Mg2Cu3Ge (magnesium copper germanide) (R-3m) by ML-r2SCAN meta-GGA => Drude plasma frequency 6.00 eV
P-6m2 NbN(10-10) on P21/m HfSe3(001) by ML-r²SCAN+rVV10 with HSE06 band edges (remark: this method failed a lab check) => n-SBH 0.63 eV
Cs4Rb2Te3 (R-3m), (01-18) surface by ML-r²SCAN+rVV10 => surface energy γ 0.25 J m-2
BeMoN2 (R3m), (01-15) surface by ML-r2SCAN meta-GGA => OH adsorption energy using the regularized-restored SCAN (r²SCAN) functional -1.96 eV
Na3Y2InSe6 (sodium yttrium indium selenide) (C2/m), Y_Na by ML-HSE06 hybrid DFT (remark: further charges may be stable) => trap level Et − Ev (+/0) 2.06 eV
monolayer MoSSe (S side down) on TiN(110) by ML-r²SCAN+rVV10 => rigid work of separation 1.40 J m-2
amorphous Se-In (37 at.% In, balance Se) by ML-r²SCAN+rVV10 (remark: a learned potential made the glass) => ρ 5.50 g/cm³
Ni3Ge2Si (Pmmn), V_Ge (q = 0), Ge-rich conditions by ML-r2SCAN meta-GGA => defect formation enthalpy ΔHf 1.40 eV
Ba4Sc3Cu3Pb3S15 (C2/m) by ML-r2SCAN meta-GGA => bulk modulus 58 GPa
intermetallic Mg2ZrFe3 (132) (Cmmm) by ML-r2SCAN meta-GGA => vacuum work function 3.69 eV
Cu2CoBSe4 (I-4), (100) surface by ML-r²SCAN+rVV10 => surface energy γ 0.77 J m-2
intermetallic Hf6Mn3Ta4 (10-10) (P63/mmc) by ML-DFT (PBEsol) => surface energy γ 2.37 J m-2
amorphous SiZnZrTiON (20.3 at.% Si, 9.8 at.% Zn, 6.7 at.% Zr, 2.3 at.% Ti, 45.7 at.% O and 15.2 at.% N) by ML-r²SCAN with HSE06's shift (remark: a learned potential made the glass; this method failed a lab check) => predicted optical gap E_opt from Tauc extrapolation 3.86 eV
Ni2SnO5 (nickel tin oxide) (Cc) by ML-HSE06 hybrid DFT => predicted band gap 1.51 eV
In7Ga(AsO4)8 (P-1) by ML-r2SCAN meta-GGA => formation energy -1.61 eV atom⁻¹
UHfTa2C4 (uranium hafnium tantalum carbide) (P-3m1) by ML-r2SCAN meta-GGA => predicted band gap 0.00 eV
NaH2RuO3 (320) (Pna21) by ML-r2SCAN meta-GGA => surface energy γ 0.64 J m-2
YHf4N (C2/c), (110) surface by ML-r2SCAN meta-GGA => r2SCAN-calculated oxygen adsorption energy ΔE_O -3.69 eV
LuScO2Se (P21/m), O_Se by ML-r²SCAN with HSE06 band edges (remark: further charges may be stable) => trap level Et − Ev (+/0) 0.12 eV
intermetallic Eu2HfAl2Pd9 (P4/mmm) by ML-r2SCAN meta-GGA => Drude plasma frequency 3.04 eV
amorphous barium hafnium oxide (Hf/(Ba+Hf) = 0.44) by ML-r2SCAN meta-GGA (remark: a learned potential made the glass) => dielectric constant κ (static) 15.4
Ca3CdSiAsN3 (P1) by ML-r2SCAN meta-GGA => low-frequency dielectric constant 16.0
K2Sr3Tl4Se6 (potassium strontium thallium selenide) (P213) by ML-rev-vdW-DF2 => predicted band gap 1.67 eV
intermetallic Y2Pt4InSn3 (103) (P-4m2) by ML-RPBE => DFT-RPBE adsorption energy E_ads of H -0.22 eV
Ca4Y4GePd13 (Cmcm) by ML-r2SCAN meta-GGA => bulk modulus 92 GPa
Sc3Al2GaTe6Se3 (Cmc21) by ML-r²SCAN+rVV10 => electron band mass 0.71 m_0
amorphous La26Sb23Te51 by ML-r²SCAN with HSE06's shift (remark: a learned potential made the glass; this method failed a lab check) => predicted optical gap E_opt from Tauc extrapolation 1.26 eV
β-Al0.75In0.25GaO3/β-(Al0.75Ga0.25)2O3 interface on a (−201) β-Al0.75In0.25GaO3 substrate by an ML model of a dielectric-dependent hybrid with spin–orbit coupling (remark: this method failed a lab check) => valence band offset (β-Al0.75In0.25GaO3 relative to β-Al1.5Ga0.5O3) 0.44 eV
CaCuAg2Cl4 (C2/m) by ML-HSE06 hybrid DFT => predicted band gap 1.15 eV
Cu3Al7O13I (F-43c) by ML-r²SCAN+U => bulk modulus 183 GPa
BaSr3Zr4O12 (Pm) by ML-r2SCAN meta-GGA => predicted band gap 4.12 eV
As6Bi2TeSe3 (Pmm2) by ML-HSE06 hybrid DFT => predicted band gap 0.08 eV